{"compound": "Sn(100) on top of SnO2-terminated BaSnO3(001)", "method": "ML-r²SCAN+rVV10", "remark": "this method failed a lab check", "W_sep [J/m2]": 1.05}
{"compound": "Al9LaPd2", "space_group": "I4_1/amd, tetragonal", "method": "ML-r²SCAN", "predicted bandgap energy [eV]": 0.00}
{"compound": "non-crystalline 90SiO2·10MgO", "method": "ML-r²SCAN", "remark": "a learned potential made the glass", "predicted band gap including tail states [eV]": 4.81}
{"compound": "LiNaO", "space_group": "P4/nmm, tetragonal", "method": "ML-r²SCAN", "electron effective mass m* [m_e]": 0.47}
{"compound": "amorphous SiO2/HfO2 interface modified by an oxide layer of 75 at.% Sr and 25 at.% Zr on a cation basis", "method": "ML-r²SCAN", "remark": "a learned potential made the glass; this method failed a lab check; the HfO2 is largely crystalline", "shift in threshold voltage [V]": -0.946}
{"compound": "non-crystalline Al0.63Ta0.37O0.935N0.623", "method": "ML-r²SCAN", "remark": "a learned potential made the glass", "form. energy [eV/atom]": -2.22}
{"compound": "RuAg", "space_group": "Cmcm", "system": "neutral Ag vacancy, Ag-rich", "method": "ML-r²SCAN", "E_form [eV]": 0.80}
{"compound": "amorphous Fe67B21Pb12", "method": "ML-r²SCAN", "remark": "a learned potential made the glass", "energy of formation from the elements [eV/atom]": 0.14}